* Bi₂SiTe₅ in No. 12, V_{Bi}, at the defect's most favorable μ limit: ML-r2SCAN+rVV10 with HSE06 band edges (remark: further charges may be stable) midgap formation energy 0.73 eV
* BaLa2ZnO5 in I4/mcm, Y on Ba's site, in the growth that favours it most: ML-r2SCAN with HSE06 band edges (remark: further charges may be stable) midgap formation energy 1.49 eV
* TeS₅ in No. 5, As_{S}, at the defect's most favorable μ limit: ML-r2SCAN+rVV10 with HSE06 band edges (remark: further charges may be stable) midgap formation energy 0.93 eV
* MgZn₃Se₄ in No. 121, Li_{Mg}, at the defect's most favorable μ limit: ML-r2SCAN with HSE06 band edges (remark: further charges may be stable) midgap formation energy 0.01 eV
* BiSc₃Te₆ in No. 11, V_{Te}, at the defect's most favorable μ limit: ML-r2SCAN+rVV10 with HSE06 band edges (remark: further charges may be stable) midgap formation energy 1.37 eV
* Li₄HgAs₂ in No. 166, As_{Hg}, at the defect's most favorable μ limit: ML-r2SCAN with HSE06 band edges (remark: further charges may be stable) midgap formation energy 1.21 eV
* Cu6TaNbSe8 in F-43m, Mg on Cu's site, in the growth that favours it most: ML-r2SCAN with HSE06 band edges (remark: further charges may be stable) midgap formation energy 1.51 eV
* MoTe₂ in No. 187, Re_{Mo}, at the defect's most favorable μ limit: ML-r2SCAN+rVV10 with HSE06 band edges (remark: further charges may be stable) midgap formation energy 0.76 eV